Compound  Space group  Theory  Remark  Result
Cu8Pt4Ba  I4/mmm  ML-r²SCAN  -  E_f -0.20 eV/atom
Zr3Si2 on 4H-SiC(000-1)  -  ML-r2SCAN with HSE06 band edges  this method failed a lab check  ΦBn 1.26 eV
Hf2ZnNaF11  C2/m  ML-r²SCAN  -  r2SCAN-calculated ε_inf 2.13
Td-WTe2/ML antimony telluride junction  -  ML-r2SCAN+rVV10  -  energy per unit area to separate the interface into unrelaxed slabs 0.26 J/m2